Estimates from a network trained on simulations for known or invented materials.

crystal & symmetry & functional & optical absorption edge at 10 μm⁻¹ (direct transitions only) [eV] \\
\hline
C$_9$H$_{14}$N$_2$O$_4$Pt & P$\bar{1}$ & ML-r2SCAN+rVV10 shifted to the HSE06 gap & 4.7 \\